Estimated by a model fitted to DFT

According to ML-predicted r2SCAN+rVV10, cubic NbO (100) on a cubic Si (100) substrate (remark: this method failed a lab check: work of separation) has an ideal work of separation (W_sep) of 3.26 J/m². At the ML-predicted r2SCAN+rVV10 level, cubic YB12 (111) on a hexagonal HfB2 (0001) substrate shows an ideal work of separation (W_sep) of 8.73 J/m². According to ML-predicted r2SCAN+rVV10, cubic Pt (110) on an orthorhombic LaAsTe (101) substrate (remark: this method failed a lab check: work of separation) has an ideal work of separation (W_sep) of 2.37 J/m². According to ML-predicted r2SCAN+rVV10, TiSi2 (010) (Cmcm) on an orthorhombic ScAlN2 (010) [wurtzite (10-10)] substrate (remark: this method failed a lab check: work of separation) has an ideal work of separation (W_sep) of 2.37 J/m². According to ML-predicted r2SCAN+rVV10, hexagonal Ti2AlN (0001) on a cubic VH2 (111) substrate has an ideal work of separation (W_sep) of 4.64 J/m². According to ML-predicted r2SCAN+rVV10, cubic Rh2P (100) on a tetragonal CuBSe2 (101) substrate (remark: this method failed a lab check: work of separation) has an ideal work of separation (W_sep) of 2.16 J/m². At the ML-predicted r2SCAN+rVV10 level, La(001) on Ta-ended Ta2AlC(0001) (211 MAX structure) (remark: this method has passed no lab check, and failed one on pairs that react) shows a separation work of 2.9 J/m². At the ML-predicted r2SCAN+rVV10 level, cubic PrMg (100) on an orthorhombic TiGe2 (111) substrate shows an ideal work of separation (W_sep) of 2.5 J/m². According to ML-predicted r2SCAN+rVV10, I4/mmm Rb2HgO2(001) on P42/mnm TiO2(100) has an ideal work of separation (W_sep) of 0.31 J/m². At the ML-predicted r2SCAN+rVV10 level, tetragonal TiH2 (112) on a tetragonal AgAlTe2 (110) substrate (remark: this method failed a lab check: work of separation) shows an ideal work of separation (W_sep) of 1.02 J/m². At the ML-predicted r2SCAN+rVV10 level, tetragonal WSi2 (001) on an orthorhombic Y4C5 (110) substrate shows an ideal work of separation (W_sep) of 2.6 J/m². At the ML-predicted r2SCAN+rVV10 level, P63/mmc Lu(0001) on Pm-3m LaB6(111) shows an ideal work of separation (W_sep) of 2.7 J/m². According to ML-predicted r2SCAN+rVV10, P-6m2 ZrTe(10-11) on Fm-3m TiC(100) has an ideal work of separation (W_sep) of 1.99 J/m². At the ML-predicted r2SCAN+rVV10 level, trigonal Ni2In3 (01-11) on a cubic GaSb (100) substrate (remark: this method failed a lab check: work of separation) shows an ideal work of separation (W_sep) of 1.36 J/m². At the ML-predicted r2SCAN+rVV10 level, cubic Ir (100) on a tetragonal AgInS2 (110) substrate (remark: this method failed a lab check: work of separation) shows an ideal work of separation (W_sep) of 2.76 J/m². According to ML-predicted r2SCAN+rVV10, hexagonal Zr5Si3 (0001) on an orthorhombic Pd3Te2 (021) substrate has an ideal work of separation (W_sep) of 3.82 J/m². At the ML-predicted r2SCAN+rVV10 level, Ir(111) on Mo-ended MoB2(0001) (rhombohedral MoB2 structure) (remark: this method has passed no lab check, and failed one on pairs that react) shows a separation work of 5.53 J/m². According to ML-predicted r2SCAN+rVV10, cubic Pb (111) on a cubic C (110) substrate (remark: this method failed a lab check: work of separation) has an ideal work of separation (W_sep) of 2.3 J/m². According to ML-predicted r2SCAN+rVV10, hexagonal Cr2AlC (10-10) on a monoclinic NdSe2 (100) substrate (remark: this method failed a lab check: work of separation) has an ideal work of separation (W_sep) of 1.02 J/m². At the ML-predicted r2SCAN+rVV10 level, cubic Na (100) on a cubic Na2Se (111) substrate (remark: this method failed a lab check: work of separation) shows an ideal work of separation (W_sep) of 0.27 J/m². According to ML-predicted r2SCAN+rVV10, Bi(0001) on Ta2O5(111) (B-type pentoxide structure) (remark: this method failed a lab check: a work of adhesion's change between two substrates) has a separation work of 0.32 J/m². At the ML-predicted r2SCAN+rVV10 level, tetragonal MoO2 (001) on a cubic BP (110) substrate (remark: this method failed a lab check: work of separation) shows an ideal work of separation (W_sep) of 1.2 J/m². According to ML-predicted r2SCAN+rVV10, P63/mmc Sr(10-11) on P63/mmc PtSn(10-10) has an ideal work of separation (W_sep) of 1.99 J/m². According to ML-predicted r2SCAN+rVV10, hexagonal NbAu2 (11-20) on a hexagonal WSe2 (0001) substrate (remark: this method failed a lab check: work of separation) has an ideal work of separation (W_sep) of 1.09 J/m².